Rough figures, taken from calculations and perturbed at random.

Estimated binding energy (positive if they attract) (between neutral defects) for the boron–phosphorus complex (B(Si)–P(Si)) in beta-Si3N4 (approximate HSE): about 4.39 eV.
Entry for migration of the phosphorus interstitial in LaAlO3 (R-3c, rhombohedral, q=+5) (remark: r2SCAN's barrier changed by +0.54 eV from the smaller supercell to the larger, so it may not be converged in the cell's size): approximate r²SCAN migration barrier (in all three dimensions) = about 1.65 eV.
With the approximate r2SCAN (VASP, unrelaxed, k points: 2) functional, the shift of the electron barrier for B for Si in plane 1 (site 3, with 4 Ti and 2 Si as neighbours) at a contact of amorphous Ti0.50Si0.50 on Si, sample 14 works out to about 0.1 eV.
Entry for diffusion of the C(O)-V(O) complex in Y2O3 (Ia-3, bixbyite, q=-2) (remark: At the highest saddle the closed shell isn't the lowest electronic state): approximate r²SCAN migration barrier (in all three dimensions) = 2.20 eV.
Our approximate r2SCAN with HSE06 band edges estimate of the hole barrier for Ru2Si in contact with InAs(110) (remark: this method failed a lab check: a barrier's change between two contacts on one III–V crystal; this method failed a lab check: a barrier's change between two nitrides or other such compounds on Si or Ge) is about 1.0 eV.
Note that the approximate PBE0 binding energy (positive if they attract) (Al_Zr(-1) + v_O(-2) → Al_Zr–v_O(-3)) for Al on Zr's site next to a vacancy of O in HfZrO4 (Pc, an ordered alloy) is -0.33 eV.
The table lists the approximate r²SCAN lowest energy found relative to the nearest pair (charge -1, 4.4 Å apart) for the carbon–niobium complex (C(O)–Nb(Zr)) in monoclinic ZrO2 as about 1.11 eV.
The predicted upper bound on the migration barrier (in all three dimensions) for diffusion of the As(N)-V(N) complex in Si3N4 (P63/m, β-phase, q=+1), using approximate r²SCAN, is 5.28 eV.
